# Properties predicted by machine learning for possibly hypothetical materials (not simulated directly)

We ran ML-r2SCAN on a (010) slab of SnFeCdCuO$_{5}$ (space group Ima2, #46) (from the bulk band edges) and found that its IP is 4.9 eV. We ran ML-r2SCAN+rVV10 with HSE06 band edges on 1L-PdS$_{2}$ in contact with Zn(10$\bar{1}$0) (remark: this method failed a lab check) and found that its n-type Schottky barrier height is 0.5 eV. When a selenium vacancy (V$_{\mathrm{Se}}$) in MgCuAgSiSe$_{4}$ (space group I$\bar{4}$, #82) is calculated with ML-DD-RSH-CAM (remark: further charges may be stable), the (0/-) charge transition level above the VBM is 2.2 eV. When Zn5S3O2 (space group I-43m) is calculated with ML-r2SCAN and r2SCAN+rVV10, the electronic dielectric constant is 5.1. We ran ML-r2SCAN+U and HSE06 on Ca2FeSi2O7 (space group P-421m) and found that its electronic dielectric constant is 2.8. We ran ML-r2SCAN with HSE06's shift on amorphous Bi73Mo27 oxide (remark: a learned potential made the glass; this method failed a lab check) and found that its estimated Tauc optical gap is 3.4 eV. When Bi$_{2}$RhHf$_{6}$ (space group P$\bar{6}$2m, #189) is calculated with ML-r2SCAN, the heat of formation is -0.4 eV atom⁻¹. When VHf$_{3}$Te$_{8}$ (space group R$\bar{3}$m, #166) is calculated with ML-r2SCAN, the electrical resistivity at 300 K is 106 micro-ohm cm. When Ag(001)/HfSi$_{2}$(101) (C49 type) is calculated with ML-r2SCAN+rVV10 (remark: this method failed a lab check), the work of separation W$_{sep}$ is 2.1 J/m². When Ta$_{6}$Mg$_{3}$O$_{11}$ (space group I2$_{1}$3, #199) is calculated with ML-r2SCAN+U, the incompressibility is 183 GPa. We ran ML-r2SCAN+rVV10 on Pb$_{3}$[GaPO$_{4}$(OH)$_{3}$]$_{2}$·6H$_{2}$O (space group P$\bar{1}$, #2) and found that its shear modulus of elasticity is 21 GPa. When a (0001) slab of Bi$_{2}$GaNb$_{4}$N$_{2}$ (space group P6$_{3}$/mmc, #194) is calculated with ML-r2SCAN, the work function φ is 4.2 eV.